Approximate values from a learned model for known or invented materials:

With ML-r²SCAN+rVV10, we obtain for LaOs (space group No. 63) an incompressibility of 87 GPa.

Calculations on ZrGaAl2 (space group No. 123) with ML-r2SCAN yield a Drude plasma energy ħΩ_p of 6.98 eV.

With ML-r2SCAN, we obtain for LuCo6Sn6 (space group No. 191) a heat of formation of -0.01 eV per atom.

With ML-HSE06, we obtain for Zn7PSi2N9(010) surface (space group No. 11) (from the bulk band edges) a valence band maximum below the vacuum level of 5.64 eV.

Calculations on SrMnSiO5(110) surface (space group No. 64) with ML-r²SCAN+U+rVV10 yield a valence band maximum below the vacuum level of 6.08 eV.

Calculations on Sn3Ta4O12F2 (space group R-3m) with ML-HSE06 yield a high-frequency relative permittivity of 5.14.

With ML-r²SCAN+rVV10, we obtain for Sr3AcSb2N (space group No. 14) a heat of formation of -1.29 eV per atom.

Calculations on InGaN2O6 (space group No. 31) with ML-HSE06 yield a predicted E_gap of 4.15 eV.